# A fitted model's guesses for materials that may not exist (not first-principles results)

[ML-r2SCAN+rVV10] MgPbO3 (space group Imma, orthorhombic): shear modulus G = 50 GPa
[ML-r2SCAN+U] Al7Ti5O18 (space group P1, triclinic): shear modulus G = 107 GPa
[ML-r2SCAN+U] Ca3MgTiNiO16 (space group Imma, orthorhombic): shear modulus G = 40.2 GPa
[ML-r2SCAN] Nd6Ga11TaO28 (space group C2): shear modulus G = 56 GPa
[ML-r2SCAN+U] ZnNiAl3BO8 (space group Pmc2_1, orthorhombic): shear modulus G = 119 GPa
[ML-r2SCAN+rVV10] MgGaH5 (space group C2221): shear modulus G = 20.6 GPa
[ML-r2SCAN] C2ZnSiSeS3 (space group Pc, monoclinic): shear modulus G = 22.1 GPa
[ML-r2SCAN] Sr3Zn2Ga2Cu (space group Cmcm, orthorhombic): shear modulus G = 22.0 GPa
[ML-r2SCAN] Zn3Cr8GeS16 (space group R3m): shear modulus G = 38.0 GPa
[ML-r2SCAN] Ni4GaSb (space group Pnma): shear modulus G = 52 GPa
[ML-r2SCAN+rVV10] Na9Au5TlTe5 (space group R3, rhombohedral): shear modulus G = 12.2 GPa
[ML-r2SCAN+rVV10] Th2ReAl3 (space group P6_3/mmc, hexagonal): shear modulus G = 66 GPa
[ML-r2SCAN] Y5Mg4Al2GeRu7 (space group I4/mmm, tetragonal): shear modulus G = 48.0 GPa
[ML-r2SCAN] AlSi8As (space group R3m, rhombohedral): shear modulus G = 62 GPa
[ML-r2SCAN] Ca2RuSi (space group P2_1/m, monoclinic): shear modulus G = 23.3 GPa
[ML-r2SCAN] MgMoNi6 (space group P4/mmm, tetragonal): shear modulus G = 100 GPa